Surrogate-model predictions

Crystal	Space group	System	Method	Remark	Result
bixbyite indium(III) oxide	Ia-3	La_In-Oᵢ associate	estimated HSE06	shallow levels aren't counted	transition level above valence band (+2/+1) 0.67 eV
diamond cubic Si	Fd-3m	Bi on Si's site next to interstitial Na	surrogate HSE06	shallow levels aren't counted	transition level above valence band (+1/0) 0.95 eV
rhombohedral LAO	-	Mg_Al-Feᵢ associate	estimated HSE06	shallow levels aren't counted	transition level above valence band (0/-1) 4.15 eV
θ-Al2O3	C2/m	Si on Al's site next to W on Al's site	estimated HSE06	shallow levels aren't counted	transition level above valence band (0/-1) 5.95 eV
zinc-blende ZnS	F-43m	v_S-Niᵢ associate	ML-predicted HSE06	shallow levels aren't counted	transition level above valence band (+1/0) 1.55 eV
monoclinic hafnia	-	Be_Hf-v_Hf associate	ML-predicted HSE06	shallow levels aren't counted	transition level above valence band (-2/-4) 2.29 eV
monoclinic ZrO2	P21/c	Be on Zr's site next to interstitial N	ML-predicted HSE06	shallow levels aren't counted	transition level above valence band (-1/-3) 3.34 eV
4H-silicon carbide	-	B_C-Mg_Si associate	estimated HSE06	shallow levels aren't counted	transition level above valence band (-2/-3) 2.98 eV